Values estimated by a neural network for materials that may not exist:

crystal & symmetry & case & theory & remark & result \\
\hline
Sr2MgZnSe2O2 & Cc & - & ML-r2SCAN & - & ε$_s$ 11.2 \\
Hf2ON2 & I4/mmm & Cl on O's site & ML-HSE06 & further charges may be stable & (0/−) charge transition level above the VBM 3.11 eV \\
WCaSrBaO$_6$ & F$\bar{4}$3m, cubic & (100) face & ML-PBEsol & - & E$_{surf}$ 0.99 J/m2 \\
Ni(001) in contact with LiTaO$_3$(10$\bar{1}$0) (lithium niobate structure) & - & - & ML-r²SCAN+rVV10 & this method failed a lab check & ideal work of separation (W$_{sep}$) 1.50 J/m2 \\
PdMgLa & P$\bar{6}$2m, hexagonal & - & ML-r2SCAN & - & mean linear CTE at room temperature 14.1 ppm/°C \\
AlAgSr & Cmcm, orthorhombic & - & ML-r2SCAN & - & intrinsic resistivity at 300 K 30.7 μΩ-cm \\
amorphous Si13Ge11Se76 & - & - & ML-r2SCAN & a learned potential made the glass & static dielectric constant 6.83 \\
Fe(110) in contact with TaSi$_2$(0001) (C40 structure) & - & - & ML-r²SCAN+rVV10 & this method failed a lab check & ideal work of separation (W$_{sep}$) 4.77 J/m2 \\
GaAs (gallium(III) arsenide) & P6$_3$mc, hexagonal & (10$\bar{1}$0) face & ML-r²SCAN+rVV10 & - & ionization potential (IP) 5.09 eV \\
CaZr on an amorphous HfO$_2$ substrate & - & - & ML-r2SCAN & a learned potential made the glass & unrelaxed work of separation 3.03 J/m2 \\
Al$_2$GaMg & P4/mmm, tetragonal & - & ML-r2SCAN & - & shear elastic modulus 32.2 GPa \\
LaLi$_3$S$_3$ & P2$_1$/m, monoclinic & (001) face & ML-r²SCAN+rVV10 & - & ionization potential (IP) 5.39 eV \\